ML-r2SCAN shifted to the HSE06 gap predicts that Sr3Ca4SbN3Cl2 [Pm] has a predicted onset above band gap of 0.126 eV.